Estimated by a model fitted to DFT

Crystal  Symmetry  System  Method  Result
diamond cubic Si  Fd-3m  Ge on Si's site next to Pd on Si's site  estimated HSE06 hybrid DFT  binding energy (positive if they attract) (Ge_Si(0) + Pd_Si(+2) → Ge_Si–Pd_Si(+2)) 0.04 eV
zincite (zinc(II) oxide)  -  (Cu_Zn + Ta_Zn) complex  ML-predicted HSE06 hybrid DFT  binding energy (positive if they attract) (Cu_Zn(0) + Ta_Zn(+1) → Cu_Zn–Ta_Zn(+1)) 0.61 eV
4H-silicon carbide  -  (S_C + Ti_C) complex  surrogate HSE06 hybrid DFT  binding energy (positive if they attract) (Fermi level at the valence band's top) -0.84 eV
α-gallium(III) nitride  -  (Cr_i + Ga_i) complex  ML-HSE06 hybrid DFT  binding energy (positive if they attract) (Cr_i(+1) + Ga_i(+3) → Cr_i–Ga_i(+4)) -0.72 eV
CuAu-I ordered In0.5Ga0.5As  P-4m2, no. 115  (Sn_Ga + Sr_In) complex, an ordered alloy  estimated HSE06 hybrid DFT  binding energy (positive if they attract) (Sn_Ga(+1) + Sr_In(-1) → Sn_Ga–Sr_In(0)) 0.2 eV
monoclinic hafnia  P21/c, no. 14  (Na_Hf + Ta_Hf) complex  ML-HSE06 hybrid DFT  binding energy (positive if they attract) (Fermi level at the host's own trapped hole's level) -0.12 eV
low quartz (silicon dioxide)  -  (Na_Si + F_i) complex  ML-HSE06 hybrid DFT  binding energy (positive if they attract) (Na_Si(+1) + F_i(0) → Na_Si–F_i(+1)) 2.22 eV
wurtzite AlN  P63mc  Mn on Al's site next to Sn on Al's site  ML-estimated HSE06 hybrid DFT  binding energy (positive if they attract) (between neutral defects) 3.01 eV
hexagonal La2O3  P-3m1  In on La's site next to N on O's site  estimated HSE06 hybrid DFT  binding energy (positive if they attract) (Fermi level at the conduction band's bottom) -0.04 eV
cubic indium(III) oxide  -  (Hf_In + V_In) complex  ML-estimated HSE06 hybrid DFT  binding energy (positive if they attract) (between neutral defects) 1.26 eV
corundum (aluminum oxide)  -  (Sn_Al + Na_i) complex  estimated HSE06 hybrid DFT  binding energy (positive if they attract) (Fermi level at the conduction band's bottom) 1.19 eV
wurtzite beryllia  -  (C_O + Sc_Be) complex  surrogate HSE06 hybrid DFT  binding energy (positive if they attract) (C_O(-2) + Sc_Be(-1) → C_O–Sc_Be(-3)) 0.06 eV
periclase (magnesia)  -  (C_O + N_O) complex  ML-estimated HSE06 hybrid DFT  binding energy (positive if they attract) (C_O(-1) + N_O(-1) → C_O–N_O(-2)) -0.24 eV
β-gallium(III) oxide  C2/m, no. 12  (Ca_Ga + N_i) complex  estimated HSE06 hybrid DFT  binding energy (positive if they attract) (between neutral defects) 2.34 eV
ordered Hf0.5Zr0.5O2  Pc, no. 7  (In_Hf + Na_i) complex, an ordered alloy  surrogate HSE06 hybrid DFT  binding energy (positive if they attract) (In_Hf(-1) + Na_i(+1) → In_Hf–Na_i(0)) 0.4 eV
zinc blende gallium(III) arsenide  F-43m, no. 216  (Al_Ga + Cl_i) complex  ML-HSE06 hybrid DFT  binding energy (positive if they attract) (Al_Ga(0) + Cl_i(+1) → Al_Ga–Cl_i(+1)) 0.28 eV